formula	functional	remark	Young's modulus [GPa]
Co19B56C19H6 glass (at.%, mass density 2.468 g cm⁻³)	ML-r2SCAN+rVV10	a learned potential made the glass	299
ZrO2–Bi2O3–SiO2 glass (62.4 mol% ZrO2, 27.4 mol% Bi2O3, 10.2 mol% SiO2)	ML-r2SCAN+rVV10	a learned potential made the glass	79
amorphous Si72B28 oxynitride with 76% N	ML-r2SCAN+rVV10	a learned potential made the glass	195
non-crystalline Co75Mo25	ML-r²SCAN	a learned potential made the glass; the modulus is about 15% above a fully relaxed glass's	169
non-crystalline Fe36Co36Ti16Hf12 (at.%)	ML-r²SCAN	a learned potential made the glass; the modulus is about 15% above a fully relaxed glass's	133
non-crystalline Ni68Si32 (at.%, mass density 2.176 g cm⁻³)	ML-r2SCAN+rVV10	a learned potential made the glass	147
ZnO–WO3–GeO2 glass (84 mol% ZnO, 10 mol% WO3, 6 mol% GeO2)	ML-r2SCAN+rVV10	a learned potential made the glass	82
non-crystalline Mo47Ba43C10 (at.%)	ML-r²SCAN	a learned potential made the glass; the modulus is about 15% above a fully relaxed glass's	26
amorphous Ga5Ta70As25	ML-r2SCAN+rVV10	a learned potential made the glass	152
amorphous Si38Zr34Ti14B14 oxide	ML-r2SCAN+rVV10	a learned potential made the glass	80
ZrO2–Ta2O5–Lu2O3 glass (89.5 mol% ZrO2, 8.8 mol% Ta2O5, 1.7 mol% Lu2O3)	ML-r2SCAN+rVV10	a learned potential made the glass	132
amorphous Si71B15Ta14 oxide	ML-r2SCAN+rVV10	a learned potential made the glass	58
Ga71Te29 glass (at.%)	ML-r2SCAN+rVV10	a learned potential made the glass	55
amorphous Nb45Sn20Se35	ML-r2SCAN+rVV10	a learned potential made the glass	65
Si0.73B0.27O1.43N0.29 glass	ML-r2SCAN+rVV10	a learned potential made the glass	72
amorphous Ge27As39Sb13Se21	ML-r2SCAN+rVV10	a learned potential made the glass	34